compound  space group  case  functional  energy required to interchange two atoms on nearby lattice sites [eV]
triclinic SnCoMn5MgO15  P1  paired Sn-on-O and O-on-Sn antisites, charge: 0  ML-r²SCAN+U  7.66
monoclinic Sc6P3Bi2S  C2/m  paired S-on-Bi and Bi-on-S antisites, charge: 0  ML-r2SCAN  0.55
rhombohedral Y3PS3  R3c  paired P-on-Y and Y-on-P antisites, charge: 0  ML-r²SCAN+rVV10  6.08
Co2Si-type dinickel germanide  -  paired Ge-on-Ni and Ni-on-Ge antisites, charge: 0  ML-r2SCAN  2.18
orthorhombic Sn3LaSb4  Pnma  paired Sb-on-Sn and Sn-on-Sb antisites, charge: 0  ML-r²SCAN+rVV10  0.14
tetragonal FeMgSc2  I4/mmm  paired Sc-on-Fe and Fe-on-Sc antisites, charge: 0  ML-r2SCAN  1.28
cubic AlBa2SbO6  Fm-3m  paired Sb-on-Al and Al-on-Sb antisites, charge: 0  ML-r2SCAN  1.10
Mg2IrPd  Fm-3m  Pd and Ir on each other's sites, charge: 0  ML-r2SCAN  -0.08
monoclinic Rh3CoSi4  P21/m  paired Co-on-Rh and Rh-on-Co antisites, charge: 0  ML-r2SCAN  0.00
triclinic Zr7RuO16  P1  paired Ru-on-Zr and Zr-on-Ru antisites, charge: 0  ML-r2SCAN  0.87
rhombohedral Na3PSO3  R-3  paired P-on-S and S-on-P antisites, charge: 0  ML-r2SCAN  6.15
orthorhombic Pt6ScLaSe8  Pmm2  paired La-on-Pt and Pt-on-La antisites, charge: 0  ML-r²SCAN+rVV10  2.83
monoclinic Al3ScO6  C2/c  paired Al-on-Sc and Sc-on-Al antisites, charge: 0  ML-r2SCAN  0.55
hexagonal CoMgY  P-62m  paired Mg-on-Co and Co-on-Mg antisites, charge: 0  ML-r2SCAN  0.73
orthorhombic Zn2Hf5C3  Cmmm  paired Zn-on-Hf and Hf-on-Zn antisites, charge: 0  ML-r2SCAN  3.86
tetragonal ZnMgSe2  P-4m2  paired Mg-on-Zn and Zn-on-Mg antisites, charge: 0  ML-r²SCAN+rVV10  -0.07
orthorhombic Au2La5C2  Pbam  paired La-on-Au and Au-on-La antisites, charge: 0  ML-r2SCAN  2.67
ScCr6Sn6  Amm2  Cr and Sn on each other's sites, charge: 0  ML-r2SCAN  1.59
Hf3SnN  Cmcm  Sn and Hf on each other's sites, charge: 0  ML-r2SCAN  4.29
tetragonal AuNaCs2Cl6  I4/mmm  paired Na-on-Au and Au-on-Na antisites, charge: 0  ML-r²SCAN+rVV10  1.34
monoclinic PdNiSb6  C2/m  paired Ni-on-Pd and Pd-on-Ni antisites, charge: 0  ML-r²SCAN+rVV10  0.36
tetragonal Pt2MnCr  P4/mmm  paired Pt-on-Mn and Mn-on-Pt antisites, charge: 0  ML-r2SCAN  1.07
tetragonal InZn2AgS4  I-42m  paired In-on-Zn and Zn-on-In antisites, charge: 0  ML-r2SCAN  0.16
Eu3Ni7B2  R-3m  Ni and Eu on each other's sites, charge: 0  ML-r2SCAN  3.12
tetragonal NbTaHf  I4mm  paired Nb-on-Ta and Ta-on-Nb antisites, charge: 0  ML-r2SCAN  -0.10
Rh3Sc  Pmmn  Sc and Rh on each other's sites, charge: 0  ML-r2SCAN  1.31
trigonal Ru21P8  P-31m  paired P-on-Ru and Ru-on-P antisites, charge: 0  ML-r2SCAN  2.30
ZnGeO3  Pbca  Zn and Ge on each other's sites, charge: 0  ML-r2SCAN  2.11
tetragonal Y4SiS3  I4/mmm  paired Si-on-Y and Y-on-Si antisites, charge: 0  ML-r2SCAN  9.07
cubic VLaHg  F-43m  paired Hg-on-La and La-on-Hg antisites, charge: 0  ML-r2SCAN  1.61
Sr2ZnFeO3S  P4/nmm  Zn and Fe on each other's sites, charge: 0  ML-r2SCAN  0.61
rhombohedral UZr7Sr2TeO21  R-3  paired Sr-on-Zr and Zr-on-Sr antisites, charge: 0  ML-r2SCAN  1.54